A fitted model's guesses

Crystal & Space group & System & Functional & Result \\
\hline
NaAlTe2 & I-42d & - & ML-DFT (r2SCAN) & average lattice thermal conductivity κL at 300 K without isotope scattering (Boltzmann transport equation, r2SCAN) 0.90 W/(m·K) \\
Ca₂GeAs₂ & P2₁/c & - & ML-r2SCAN+rVV10 & average lattice thermal conductivity κL at 300 K without isotope scattering (Boltzmann transport equation, r2SCAN) 3.18 W/(m·K) \\
Cs₂Se (cesium selenide) & Fm-3m & at 300 K & ML-r2SCAN+rVV10 & isotopically pure lattice thermal conductivity 1.47 W/(m·K) \\
Gd2Zn(SO4)2(ThO3)2 & P-1 & at 300 K & ML-DFT (r2SCAN) & isotopically pure lattice thermal conductivity 1.71 W/(m·K) \\
Mg5Cd5Bi4As16 & I4122 & temperature: 300 & ML-r2SCAN+rVV10 & average lattice thermal conductivity κL at 300 K without isotope scattering (Boltzmann transport equation, r2SCAN) 1.78 W/(m·K) \\
AlCd2Si2AgTe4S4 & P1 & at 300 K & ML-r2SCAN+rVV10 & isotopically pure lattice thermal conductivity 1.51 W/(m·K) \\
Al₆Sb₂AsP₃ & I-43m & - & ML-DFT (r2SCAN) & average lattice thermal conductivity κL at 300 K without isotope scattering (Boltzmann transport equation, r2SCAN) 31.8 W/(m·K) \\
Ba₂GdTaO₆ (barium gadolinium tantalate) & Fm-3m & at 300 K & ML-DFT (r2SCAN) & isotopically pure lattice thermal conductivity 3.00 W/(m·K) \\
Cs₃AsSe₃ & R3m & - & ML-r2SCAN+rVV10 & average lattice thermal conductivity κL at 300 K without isotope scattering (Boltzmann transport equation, r2SCAN) 0.313 W/(m·K) \\
Sr₄SnO₆ & R-3c & at 300 K & ML-DFT (r2SCAN) & isotopically pure lattice thermal conductivity 3.4 W/(m·K) \\
CdInPSe & R3m & - & ML-DFT (r2SCAN) & average lattice thermal conductivity κL at 300 K without isotope scattering (Boltzmann transport equation, r2SCAN) 11.5 W/(m·K) \\
CaBi₄O₉ & Cmc2₁ & temperature: 300 & ML-DFT (r2SCAN) & average lattice thermal conductivity κL at 300 K without isotope scattering (Boltzmann transport equation, r2SCAN) 1.53 W/(m·K) \\
CuPdSbS3 & P212121 & - & ML-r2SCAN+rVV10 & average lattice thermal conductivity κL at 300 K without isotope scattering (Boltzmann transport equation, r2SCAN) 3.20 W/(m·K) \\
YLi₂Zn₂V₃O₁₂ & I4₁/acd & temperature: 300 & ML-DFT (r2SCAN) & average lattice thermal conductivity κL at 300 K without isotope scattering (Boltzmann transport equation, r2SCAN) 2.82 W/(m·K) \\
RaMg(TeO3)2 & Pnma & temperature: 300 & ML-DFT (r2SCAN) & average lattice thermal conductivity κL at 300 K without isotope scattering (Boltzmann transport equation, r2SCAN) 1.16 W/(m·K) \\
YWN3 & C2/c & at 300 K & ML-DFT (r2SCAN) & isotopically pure lattice thermal conductivity 6.8 W/(m·K) \\
InSiS₃ & P-31m & - & ML-r2SCAN+rVV10 & average lattice thermal conductivity κL at 300 K without isotope scattering (Boltzmann transport equation, r2SCAN) 5.6 W/(m·K) \\
Hg2ZnSe2S & Cmc21 & - & ML-r2SCAN+rVV10 & average lattice thermal conductivity κL at 300 K without isotope scattering (Boltzmann transport equation, r2SCAN) 0.52 W/(m·K) \\
C₁₁H₁₄N₂O₂ & C2/c & at 300 K & ML-DFT (r2SCAN) & isotopically pure lattice thermal conductivity 1.64 W/(m·K) \\
MgAl₂Te₄ & Pmm2 & temperature: 300 & ML-r2SCAN+rVV10 & average lattice thermal conductivity κL at 300 K without isotope scattering (Boltzmann transport equation, r2SCAN) 6.5 W/(m·K) \\
B₁₂SbAs₆P₅ & Cm & - & ML-r2SCAN+rVV10 & average lattice thermal conductivity κL at 300 K without isotope scattering (Boltzmann transport equation, r2SCAN) 158 W/(m·K) \\
ZnMnFe4O8 & F-43m & at 300 K & ML-r2SCAN+U & isotopically pure lattice thermal conductivity 18.1 W/(m·K) \\
Ga₄TiO₈ & Amm2 & at 300 K & ML-DFT (r2SCAN) & isotopically pure lattice thermal conductivity 8.6 W/(m·K) \\
Ba₂ScAlSe₅ & Cmc2₁ & at 300 K & ML-r2SCAN+rVV10 & isotopically pure lattice thermal conductivity 2.03 W/(m·K) \\
RaInSeI & R3m & - & ML-r2SCAN+rVV10 & average lattice thermal conductivity κL at 300 K without isotope scattering (Boltzmann transport equation, r2SCAN) 0.64 W/(m·K) \\
KZr₂(PO₄)₃ (potassium zirconium phosphate) & R-3c & at 300 K & ML-DFT (r2SCAN) & isotopically pure lattice thermal conductivity 1.41 W/(m·K) \\
NaLiO & I4/mmm & at 300 K & ML-DFT (r2SCAN) & isotopically pure lattice thermal conductivity 7.5 W/(m·K) \\
ScAlH₁₂C₁₂O₁₀ & Pnma & - & ML-DFT (r2SCAN) & average lattice thermal conductivity κL at 300 K without isotope scattering (Boltzmann transport equation, r2SCAN) 1.49 W/(m·K) \\
Rb3Ni3MoF13 & P-1 & at 300 K & ML-r2SCAN+U & isotopically pure lattice thermal conductivity 1.32 W/(m·K) \\
AlInCu₂GeTe₄Se₂ & I-4 & at 300 K & ML-r2SCAN+rVV10 & isotopically pure lattice thermal conductivity 4.2 W/(m·K) \\
Na₂UO₂(BO₃) & Cmcm & at 300 K & ML-r2SCAN+U & isotopically pure lattice thermal conductivity 2.05 W/(m·K) \\
AgRhO₂ & P6₃/mmc & at 300 K & ML-DFT (r2SCAN) & isotopically pure lattice thermal conductivity 65 W/(m·K) \\